Calculated results with some random noise added

## monoclinic HfO2 (P21/c), C on O's site next to La on Hf's site
approximate HSE06 hybrid DFT results
remark: the host may rearrange around C_O–La_Hf(+5); C_O–La_Hf(+5) may not be converged; the host may rearrange around C_O(+6); C_O(+6) may not be converged
Eb for C_O^•••••• + La_Hf′ ⇌ (C_O–La_Hf)^••••• (energy released on pairing): 1.86 eV